Every entry in this file is a machine-learned estimate of what the listed functional would return, not a calculated or measured result. Some random noise has been added.

System: substitutional chlorine on the oxygen site complexed with substitutional nitrogen on the oxygen site in tetragonal GeO2; functional: estimated HSE; association energy (positive = bound) for neutral pair from neutral constituents: 3.0 eV.
For the In (body-centred tetragonal)/Si (110) interface with an interstitial Co atom (remark: an idealized interface), we find the estimated r²SCAN segregation energy (energy change on moving the dopant from inside the semiconductor to its most stable interface site) to be -1.4 eV.
Estimated total neutral-cluster binding energy for a dopant-vacancy complex of composition ZnAl2V in diamond cubic Si (Fd-3m) (estimated HSE): 3.96 eV.
Entry for N-ended tungsten carbide-type TaN (0001) covered first with 4.5e14 S atoms per square centimetre and then with In (101) (remark: not checked against measurements): estimated r²SCAN relaxed adhesion energy (work per area to split the interface, minimized over which surface keeps the impurity) = 0.6 J/m^2.
The segregation energy per atom (most stable interface position minus a position inside the semiconductor) obtained with estimated r²SCAN for MoN on Si (110) with interstitial Cr at the interface (remark: an idealized interface) is -1.0 eV.
Method: estimated HSE; property: pair binding energy (neutral pair from neutral constituents, positive means attraction); structure: the complex formed by Y replacing Hf and interstitial Li (Y_Hf–Li_i) in monoclinic HfO2 (P2_1/c, no. 14); value: 5.09 eV.
The estimated r2SCAN+rVV10 data give the impurity-modified work of separation for the CuAu (101)/LiF (001) stack with 12.7 atoms/nm² of Mn between the layers (remark: this method failed a lab check: a work of adhesion's change between two substrates) as about 1.2 J/m^2.
Density functional theory with estimated r²SCAN puts the interface segregation energy for Au at an interstitial site at the buried interface of ZrGe-covered Ge (111) (remark: an idealized interface) at -1.3 eV.
The estimated HSE data give the pair binding energy for neutral pair from neutral constituents (positive means attraction) for a vacancy of O next to Co on In's site in bixbyite In2O3 (Ia-3) as 0.1 eV.
Checked the estimated r2SCAN+rVV10 relaxed separation work for a film of TiN (001) on Ti-ended TiB2 (0001) with 8.4 atoms/nm² of C at the interface (remark: this method has passed no lab check, and failed one on pairs that react) and got 1.68 J/m^2.
Within the estimated HSE approximation, the total cluster binding energy for a complex of one vacancy and two C and one Bi on adjoining lattice sites in diamond cubic Si (remark: all defects neutral) takes the value 3.3 eV.
